Estimated by a model fitted to DFT

ML-r2SCAN+rVV10 run on LaRh₂ (111)/Ti₅Se₄ (100) finished: work of separation = 1.82 J/m²
ML-r2SCAN+rVV10 run on cubic LaAlO₃ (110)/YScO₃ (100) finished: work of separation = 3.35 J/m²
ML-r2SCAN+rVV10 run on LaMg₃ (111)/CaHCl (001) (remark: this method failed a lab check: work of separation) finished: work of separation = 0.27 J/m²
ML-r2SCAN+rVV10 run on TmNiSb (100)/Sr₂TiO₄ (001) finished: work of separation = 1.16 J/m²
ML-r2SCAN+rVV10 run on LiPd (101̄1)/YCo₅ (101̄0) finished: work of separation = 2.93 J/m²
ML-r2SCAN+rVV10 run on Pm-3m PaIr3(110) on P63/mmc Cd(10-11) finished: work of separation = 3.21 J/m²
ML-r2SCAN+rVV10 run on Pd (001)/Mg-terminated MgB₂ (0001) stack (remark: this method has passed no lab check, and failed one on pairs that react) finished: work of separation = 4.27 J/m²
ML-r2SCAN+rVV10 run on TaN (101̄1) (P6̄m2)/Rh (100) finished: work of separation = 5.21 J/m²
ML-r2SCAN+rVV10 run on Fm-3m ZrO2(111) on Pnnm RuSb2(110) finished: work of separation = 0.54 J/m²
ML-r2SCAN+rVV10 run on Hf₂N₂S (0001)/Ca₃BN₃ (110) finished: work of separation = 1.47 J/m²
ML-r2SCAN+rVV10 run on C2/m Nb6C5(11-1) on Pm-3m ThTe(111) finished: work of separation = 3.05 J/m²
ML-r2SCAN+rVV10 run on Pm-3m LaMg(100) on P63/mmc Zn(0001) finished: work of separation = 2.24 J/m²